These calculated values have been blurred a little, so none is exact.

Question: For the GaAs/Ge(001) heterojunction with B replacing an interfacial Ge atom (0.78×10¹⁴/cm²), what is the interface segregation energy E_seg with respect to bulk Ge in approximate r²SCAN? Answer: -0.08 eV.
We consider the In0.5Al0.5P/In0.5Ga0.5P(001) heterojunction with an interfacial Cu interstitial (1.55×10¹⁴/cm²), for which the approximate r²SCAN energy of segregation to the interface from within In0.5Al0.5P is 0.0 eV.
Note on the AlN/GaN(0001) heterojunction with an interfacial F interstitial (2.85×10¹⁴/cm²): energy of segregation to the interface from within AlN with approximate r²SCAN is -0.17 eV.
In this work, the energy of segregation to the interface from within AlN for B_Al or B_Ga at the AlN/GaN(0001) interface (2.85×10¹⁴/cm²) at the approximate HSE06 level is about -0.14 eV.
The energy of segregation to the interface from within Si0.5Ge0.5 for an interfacial Te_Ge or Te_Si defect in the Si0.5Ge0.5/Si(111) heterostructure (1.95×10¹⁴/cm²) (remark: the alloy is an ordered stand-in), according to approximate HSE06, is about -0.14 eV.
The approximate r²SCAN energy of segregation to the interface from within Si0.75Ge0.25 for interstitial bromine at the interface of silicon grown on (001)-oriented Si0.75Ge0.25 (1.66×10¹⁴/cm²) (remark: the alloy is an ordered stand-in) is 0.00 eV.
The approximate HSE06 prediction for the energy of segregation to the interface from within Si0.5Ge0.5 of an interstitial Cu atom at the Si0.5Ge0.5-on-Si(111) interface (1.95×10¹⁴/cm²) (remark: another sort of site lies lower; the alloy is an ordered stand-in) is -0.16 eV.
